Estimated by a model fitted to DFT

formula	symmetry	system	functional	result
2H-WSe2	P63/mmc	As_Se-B_W pair	ML-HSE06	pair binding energy at total charge +1 0.63 eV
silicon	-	Co atom at an interstitial site paired with a Cr interstitial	surrogate HSE06	reaction energy gain for Co_i(0) + Cr_i(0) → Co_i–Cr_i(0) 0.58 eV
bixbyite In2O3	Ia-3	Be_In-W_In complex	ML-estimated HSE06	binding energy for all-neutral constituents 2.91 eV
monoclinic HfO2	-	nearest-neighbor pair of an O_i interstitial and barium on the hafnium site	estimated HSE06	neutral complex dissociation energy 1.6 eV
anatase TiO2	I41/amd	Ca on the Ti sublattice adjacent to one Se atom in place of a host O atom	estimated HSE06	charge-neutral pair binding energy 2.02 eV
wurtzite ZnO	P63mc	Na on Zn's site next to Te on O's site	ML-predicted HSE06	binding energy of the complex formed via Na_Zn(-1) + Te_O(0) → Na_Zn–Te_O(-1) 0.11 eV
diamond (C)	-	Mg_C-K_i complex	estimated HSE06	energy gain upon Mg_C(0) + K_i(+1) → Mg_C–K_i(+1) 2.4 eV
wurtzite AlN	-	substitutional Sr on the Al sublattice beside Mg replacing an Al atom	ML-estimated HSE06	binding energy (positive if they attract) (Mg_Al(-1) + Sr_Al(0) → Mg_Al–Sr_Al(-1)) 0.32 eV
ZB GaAs	-	P substituting for Ga as a nearest neighbour of Zn on the Ga sublattice	estimated HSE06	binding energy with the Fermi level at mid-gap 0.62 eV
zinc-blende CdTe	F-43m	substitutional Sr on the Cd sublattice beside B at a Cd site	surrogate HSE06	complex binding energy with E_F at the conduction band's bottom 0.24 eV
zircon (ZrSiO4)	-	complex of the Ga_Si substitutional defect and Be occupying one Zr site at nearest-neighbour separation	ML-HSE06	reaction energy gain for Be_Zr(0) + Ga_Si(-1) → Be_Zr–Ga_Si(-1) 0.91 eV
alpha-GaN	-	Cl_i-O_i complex	ML-predicted HSE06	pair binding energy at total charge +1 0.94 eV
HfZrO4	Pc	V_Zr defect next to the La-on-Hf substitution, an ordered alloy	estimated HSE06	pair binding energy at total charge 0 1.34 eV
molybdenite (MoS2)	P63/mmc	Ge_Mo-Cl_i pair	ML-HSE06	binding energy of the -1 complex 1.53 eV
beta-Ga2O3	-	nearest-neighbor pair of Y replacing a Ga atom and Se in place of one O atom	estimated HSE06	binding energy for E_F pinned at the host's own trapped hole's level 0.16 eV
c-BN	-	K_i interstitial beside zirconium in place of one boron atom	ML-HSE06	binding energy of the neutral pair 2.25 eV
hexagonal GeO2	-	single Co interstitial in the first coordination shell of Zr on the Ge sublattice	ML-predicted HSE06	binding energy (positive if they attract) (Zr_Ge(0) + Co_i(-1) → Zr_Ge–Co_i(-1)) 0.6 eV
bulk 2H-WS2	-	Fe_W substitutional defect immediately neighbouring Re substituting for W	estimated HSE06	binding energy at E_F = the valence band's top 0.01 eV
crystalline InGaZnO4, with Ga and Zn ordered in rows	-	Ti on Ga's site next to interstitial O	ML-predicted HSE06	energy lowering upon pairing, Ti_Ga(+1) + O_i(+1) → Ti_Ga–O_i(+2) -0.42 eV
rhombohedral LaAlO3	R-3c	Mo on La's site next to a vacancy of O	estimated HSE06	binding energy (positive if they attract) (Fermi level at the conduction band's bottom) 0.66 eV
alpha-quartz SiO2	P3221	Lu on Si's site next to interstitial K	ML-predicted HSE06	energy released by the reaction Lu_Si(-1) + K_i(+1) → Lu_Si–K_i(0) 1.41 eV
In0.5Ga0.5As, with In and Ga in alternate (001) planes (the real alloy is mostly random)	-	Fe on the Ga sublattice with an extra H atom between lattice sites as its nearest neighbour	ML-estimated HSE06	neutral complex dissociation energy 1.05 eV
cubic Y2O3	-	Si_Y substitution paired with a zinc atom occupying an yttrium site	surrogate HSE06	fixed-charge binding energy for Si_Y(-1) + Zn_Y(-1) → Si_Y–Zn_Y(-2) 0.46 eV
4H-SiC	-	Al_C-F_i pair	ML-predicted HSE06	stabilization energy of the pair in Al_C(-1) + F_i(-1) → Al_C–F_i(-2) 0.05 eV